{"compound": "monolayer MoSi2N4 supported on Sn(100)", "method": "ML-r2SCAN+rVV10 with HSE06 band edges", "remark": "this method failed a lab check", "electron barrier [eV]": 0.4}
{"compound": "monolayer SnO supported on Pd(111)", "method": "ML-r2SCAN+rVV10 with HSE06 band edges", "remark": "this method failed a lab check", "electron barrier [eV]": 1.9}
{"compound": "monolayer TiS3 supported on Td-MoTe2", "method": "ML-r2SCAN+rVV10 with HSE06 band edges", "remark": "this method failed a lab check", "electron barrier [eV]": 0.3}
{"compound": "monolayer MoSe2 supported on 1T-TaS2", "method": "ML-r2SCAN+rVV10 with HSE06 band edges", "remark": "this method failed a lab check", "electron barrier [eV]": 1.3}
{"compound": "monolayer GaSe supported on Ta(111)", "method": "ML-r2SCAN+rVV10 with HSE06 band edges", "remark": "this method failed a lab check", "electron barrier [eV]": 1.8}
{"compound": "monolayer antimonene on Sn(100)", "method": "ML-r2SCAN+rVV10 with HSE06 band edges", "remark": "this method failed a lab check", "electron barrier [eV]": 0.7}
{"compound": "monolayer HfSe2 supported on VTe2", "method": "ML-r2SCAN+rVV10 with HSE06 band edges", "remark": "this method failed a lab check", "electron barrier [eV]": 0.3}
{"compound": "monolayer Bi2Se3 supported on NiAl(110)", "method": "ML-r2SCAN+rVV10 with HSE06 band edges", "remark": "this method failed a lab check", "electron barrier [eV]": -0.7}
{"compound": "monolayer Bi2Se3 on Fe(100)", "method": "ML-r2SCAN+rVV10 with HSE06 band edges", "remark": "this method failed a lab check", "electron barrier [eV]": -0.5}
{"compound": "monolayer MoSSe (Se side down) supported on Pb(111)", "method": "ML-r2SCAN+rVV10 with HSE06 band edges", "remark": "this method failed a lab check", "electron barrier [eV]": 0.6}
{"compound": "monolayer SnS supported on PdTe2", "method": "ML-r2SCAN+rVV10 with HSE06 band edges", "remark": "this method failed a lab check", "electron barrier [eV]": 1.3}
{"compound": "monolayer WSe2 supported on MoSi2(110)", "method": "ML-r2SCAN+rVV10 with HSE06 band edges", "remark": "this method failed a lab check", "electron barrier [eV]": 0.6}
{"compound": "monolayer h-BN on VN(100)", "method": "ML-r2SCAN+rVV10 with HSE06 band edges", "remark": "this method failed a lab check", "electron barrier [eV]": 2.4}
{"compound": "monolayer phosphorene on Ru(10-11)", "method": "ML-r2SCAN+rVV10 with HSE06 band edges", "remark": "this method failed a lab check", "electron barrier [eV]": 0.6}
{"compound": "monolayer BiOCl supported on Mo(110)", "method": "ML-r2SCAN+rVV10 with HSE06 band edges", "remark": "this method failed a lab check", "electron barrier [eV]": -0.4}
{"compound": "monolayer GaSe supported on WSi2(110)", "method": "ML-r2SCAN+rVV10 with HSE06 band edges", "remark": "this method failed a lab check", "electron barrier [eV]": 0.7}
{"compound": "monolayer Sb2Te3 on Os(10-10)", "method": "ML-r2SCAN+rVV10 with HSE06 band edges", "remark": "this method failed a lab check", "electron barrier [eV]": -0.1}
{"compound": "monolayer PdSe2 on ZrTe2", "method": "ML-r2SCAN+rVV10 with HSE06 band edges", "remark": "this method failed a lab check", "electron barrier [eV]": 1.3}
{"compound": "monolayer h-BN on Ag(100)", "method": "ML-r2SCAN+rVV10 with HSE06 band edges", "remark": "this method failed a lab check", "electron barrier [eV]": 2.5}
{"compound": "monolayer PbI2 supported on Pd(111)", "method": "ML-r2SCAN+rVV10 with HSE06 band edges", "remark": "this method failed a lab check", "electron barrier [eV]": 0.7}
{"compound": "monolayer SnSe2 supported on Pd(110)", "method": "ML-r2SCAN+rVV10 with HSE06 band edges", "remark": "this method failed a lab check", "electron barrier [eV]": 0.2}
{"compound": "monolayer SnS supported on Ru(11-20)", "method": "ML-r2SCAN+rVV10 with HSE06 band edges", "remark": "this method failed a lab check", "electron barrier [eV]": 0.7}
{"compound": "monolayer ZrNCl on Cu(100)", "method": "ML-r2SCAN+rVV10 with HSE06 band edges", "remark": "this method failed a lab check", "electron barrier [eV]": 0.1}
{"compound": "monolayer h-BN supported on ZrSiTe", "method": "ML-r2SCAN+rVV10 with HSE06 band edges", "remark": "this method failed a lab check", "electron barrier [eV]": 3.7}
{"compound": "monolayer WSi2N4 supported on Sn(101)", "method": "ML-r2SCAN+rVV10 with HSE06 band edges", "remark": "this method failed a lab check", "electron barrier [eV]": 1.1}
{"compound": "monolayer PdSe2 on PdTe2", "method": "ML-r2SCAN+rVV10 with HSE06 band edges", "remark": "this method failed a lab check", "electron barrier [eV]": 1.0}
{"compound": "monolayer SnSe on ZrTe2", "method": "ML-r2SCAN+rVV10 with HSE06 band edges", "remark": "this method failed a lab check", "electron barrier [eV]": 1.5}
{"compound": "monolayer HfSe2 supported on TiN(110)", "method": "ML-r2SCAN+rVV10 with HSE06 band edges", "remark": "this method failed a lab check", "electron barrier [eV]": 0.1}
{"compound": "monolayer PdSe2 supported on PtTe2", "method": "ML-r2SCAN+rVV10 with HSE06 band edges", "remark": "this method failed a lab check", "electron barrier [eV]": 0.8}
{"compound": "monolayer WSSe (Se side down) supported on TiN(100)", "method": "ML-r2SCAN+rVV10 with HSE06 band edges", "remark": "this method failed a lab check", "electron barrier [eV]": 0.3}
{"compound": "monolayer GaSe on PtTe", "method": "ML-r2SCAN+rVV10 with HSE06 band edges", "remark": "this method failed a lab check", "electron barrier [eV]": 1.4}
{"compound": "monolayer MoSSe (S side down) supported on Mg(0001)", "method": "ML-r2SCAN+rVV10 with HSE06 band edges", "remark": "this method failed a lab check", "electron barrier [eV]": 0.3}